Rough figures, taken from calculations and perturbed at random

4H-SiC, Cl at a C site paired with an extra, interstitial H atom by approximate HSE06 => stabilization energy of the pair in Cl_C(+1) + H_i(-1) → Cl_C–H_i(0) 1.51 eV
monoclinic HfO2, Ca_Hf substitutional defect directly beside a single N atom replacing O by approximate HSE06 => binding energy for E_F pinned at mid-gap -0.79 eV
Al2O3 (R-3c), diffusing Ga interstitials [+3], corundum by approximate HSE06 => energy barrier for diffusion (excluding formation) (in all three dimensions) 2.43 eV
wurtzite AlN, B at a site normally held by Al paired with Sc substituting for Al at nearest-neighbour distance by approximate HSE06 => ε(0/-1) measured down from the conduction band edge -0.86 eV
monoclinic ZrO2, complex of Si on the Zr site and a H atom at an interstitial site by approximate HSE06 => energy released by the reaction Si_Zr(0) + H_i(-1) → Si_Zr–H_i(-1) 1.85 eV